Estimates from a network trained on simulations for real and hypothetical materials (not calculations)

Sc5Si3/β-Ga2O3(001) / ML-r²SCAN with HSE06 band edges (remark: this method failed a lab check) / electron barrier: -0.1 eV